Estimated by a model fitted to DFT

According to ML-r²SCAN+rVV10, the Al(111)–orthorhombic perovskite-structured LaScO3(010) interface (remark: this method failed a lab check: a work of adhesion's change between two substrates) has a work of separation W_sep of 1.36 J/m^2. At the ML-r²SCAN+rVV10 level, the Ca(111)–wolframite-structured InTaO4(010) interface (remark: this method failed a lab check: a work of adhesion's change between two substrates) shows a work of separation W_sep of 2.64 J/m^2. At the ML-r²SCAN+rVV10 level, Pmmn Cu3Sn(100) on Pm-3m ZrRu(110) shows a work of separation W_sep of 3.25 J/m^2. At the ML-r²SCAN+rVV10 level, hexagonal NbB2(10-11) with a hexagonal YCu5(11-21) overlayer shows a work of separation W_sep of 3.2 J/m^2. At the ML-r²SCAN+rVV10 level, cubic AlAs(111)B with a cubic LuPd(111) overlayer (remark: this method failed a lab check: work of separation) shows a work of separation W_sep of 2.44 J/m^2. At the ML-r²SCAN+rVV10 level, cubic K2SnCl6(100) with a sillenite Bi12GeO20(100) overlayer shows a work of separation W_sep of 0.32 J/m^2. According to ML-r²SCAN+rVV10, hexagonal Sm(0001) with a hexagonal Tm(10-11) overlayer has a work of separation W_sep of 2.15 J/m^2. According to ML-r²SCAN+rVV10, the Al(111)–SiO2(110) (rutile type) interface (remark: this method failed a lab check: a work of adhesion's change between two substrates) has a work of separation W_sep of 0.82 J/m^2. At the ML-r²SCAN+rVV10 level, Fm-3m Al(110) on Pnma La2TiO5(100) (remark: this method failed a lab check: work of separation) shows a work of separation W_sep of 1.62 J/m^2. At the ML-r²SCAN+rVV10 level, Fdd2 Y3Ge5(001) on Fm-3m ScSb(100) shows a work of separation W_sep of 1.22 J/m^2. At the ML-r²SCAN+rVV10 level, orthorhombic Cs2Se3(010) with an orthorhombic FeP2(101) overlayer shows a work of separation W_sep of 0.58 J/m^2. According to ML-r²SCAN+rVV10, CsCl-type NdCd(111) with a rhombohedral PtTe(0001) overlayer has a work of separation W_sep of 1.92 J/m^2. According to ML-r²SCAN+rVV10, orthorhombic MoO3(100) with a L12 ScRh3(110) overlayer (remark: this method failed a lab check: work of separation) has a work of separation W_sep of 2.22 J/m^2. At the ML-r²SCAN+rVV10 level, tetragonal VNi3(101) with a CsCl-type SmRh(111) overlayer shows a work of separation W_sep of 4.1 J/m^2. According to ML-r²SCAN+rVV10, pyrochlore Ca2Nb2O7(110) with a cubic Ba3SnO(110) overlayer (remark: this method failed a lab check: work of separation) has a work of separation W_sep of 1.04 J/m^2. According to ML-r²SCAN+rVV10, the Ag(111)–scheelite-structured PbWO4(001) interface (remark: this method failed a lab check: a work of adhesion's change between two substrates) has a work of separation W_sep of 0.58 J/m^2.